Surrogate-model predictions

With estimated HSE06, we obtain for a complex of S at an O site and a Cr atom at an interstitial site in HfO2 in Pca21 (remark: shallow levels aren't counted) a ε(-1/-2) referenced to the valence band edge of 5.31 eV.
Calculations on Al at a Si site next to an extra, interstitial Li atom in low quartz (SiO2) with ML-predicted HSE06 (remark: shallow levels aren't counted) yield a ε(+1/0) above the valence band maximum of 0.31 eV.
Calculations on a nearest-neighbor pair of S replacing an O atom and a Mg atom occupying an Al site in α-Al2O3 with surrogate HSE06 (remark: shallow levels aren't counted) yield a +5/+3 thermodynamic level (from VBM) of 0.44 eV.
Calculations on a nearest-neighbor pair of a C interstitial and a missing Si atom in diamond cubic Si in Fd-3m with surrogate HSE06 (remark: shallow levels aren't counted) yield a 0/-1 ionization level above the VBM of 0.93 eV.